The following values are all machine-learning estimates of the named functional's results, rather than calculations or measurements. Some random noise has been added.

Entry for CuZn(110) bonded to Fe2P-type Pd2Si(10-11) with 1/2 ML of O in between (remark: not checked against measurements): surrogate r2SCAN film-substrate work of separation (including relaxation, with the impurity remaining on the surface where it is more stable) = 1.4 J/m2.
Next is Ag(111) on Ca-ended orthorhombic perovskite-type CaTiO3(010) with S at a coverage of 0.60 ML between them (remark: this method failed a lab check: a work of adhesion's change between two substrates), where surrogate r2SCAN+rVV10 puts the work of separation at about 0.8 J/m2.
Note on the Mo(110)-on-rock salt-type KCl(001) interface carrying 4.6 P atoms per square nanometre (remark: not checked against measurements): impurity-modified work of separation with surrogate r2SCAN is about 0.1 J/m2.
This section concerns the Au(001)/GeO2(100) (rutile structure) boundary decorated with S impurities at 4.0e14 cm⁻² (remark: not checked against measurements), whose relaxed work of separation (cost per unit area of detaching the film, with the impurity on the more favourable face) in surrogate r2SCAN is about 0.0 J/m2.
